Estimated by a model fitted to DFT

[ML-estimated r2SCAN+rVV10] Pm-3m MgPd(111) on F-43m ZnS(110) (remark: this method failed a lab check: work of separation): work of separation = 1.4 J/m²
[ML-estimated r2SCAN+rVV10] Ni2B(211) grown on MgS(100) (remark: this method failed a lab check: work of separation): work of separation = 1.21 J/m²
[ML-estimated r2SCAN+rVV10] La10Si8O3(10-10) grown on OsAs2(010) (remark: this method failed a lab check: work of separation): work of separation = 1.99 J/m²
[ML-estimated r2SCAN+rVV10] Na(110) grown on LaCuO3(01-12): work of separation = 2.99 J/m²
[ML-estimated r2SCAN+rVV10] Ag(111) grown on LaH2(110): work of separation = 1.37 J/m²
[ML-estimated r2SCAN+rVV10] LaRh2(111) grown on ScPt3(100): work of separation = 3.45 J/m²
[ML-estimated r2SCAN+rVV10] P63/mmc Hf(0001) on Cmcm Fe3Al2Si4(001): work of separation = 4.24 J/m²
[ML-estimated r2SCAN+rVV10] Cd(0001) on Pd2Si(10−11) (Fe2P structure) (remark: this method has passed no lab check, and failed one on pairs that react): work of separation = 1.95 J/m²